compound	space group	case	method	ionization potential [eV]
Cs2Pb2USe6	C2/m	(31-2) surface, from the bulk band edges	ML-r2SCAN+rVV10	4.70
barium lanthanum fluoride (BaLa2F8)	C2/m, no. 12	(001) slab, from the bulk band edges	ML-DFT (r2SCAN)	8.11